Estimates for ideal, clean interfaces

When Ni(111) on ZrC(110) (rock salt structure) is calculated with ML-predicted r2SCAN+rVV10 (remark: this method has passed no lab check, and failed one on pairs that react), the reversible work per unit area to separate the interface into two free surfaces is 4.4 J/m^2. We ran ML-predicted r2SCAN+rVV10 on the VTc(110)/SrZn2P2(0001) interface (remark: this method failed a lab check: work of separation) and found that its work per unit area to separate the interface into two free surfaces is 2.3 J/m^2. We ran ML-predicted r2SCAN+rVV10 on the yttrium fluoride (010)/CdZnTe2(112) [zincblende (110)] interface and found that its work per unit area to separate the interface into two free surfaces is 0.3 J/m^2. When Pm-3m AuZn(100) on P4/nmm TaMoN(001) is calculated with ML-predicted r2SCAN+rVV10, the work per unit area to separate the interface into two free surfaces is 2.1 J/m^2. When a film of lithium(110) on Al-terminated titanium aluminum carbide 312 (0001) (312 MAX type) is calculated with ML-predicted r2SCAN+rVV10 (remark: this method has passed no lab check, and failed one on pairs that react), the reversible work per unit area to separate the interface into two free surfaces is 1.7 J/m^2. When the SrNb4O6(001)/lithium peroxide (10-12) interface is calculated with ML-predicted r2SCAN+rVV10 (remark: this method failed a lab check: work of separation), the work per unit area to separate the interface into two free surfaces is 1.5 J/m^2. When a film of aluminum(111) on Ta-terminated ditantalum nitride (10−11) (ε-Fe2N type) is calculated with ML-predicted r2SCAN+rVV10 (remark: this method has passed no lab check, and failed one on pairs that react), the reversible work per unit area to separate the interface into two free surfaces is 3.6 J/m^2.